Estimates for ideal, clean interfaces

We ran estimated r²SCAN+rVV10 on rhombohedral Sb2TeSe2(0001) covered by rhombohedral AlF3(01-12) and found that its work per unit area to separate the interface into two free surfaces is 0.22 J m⁻².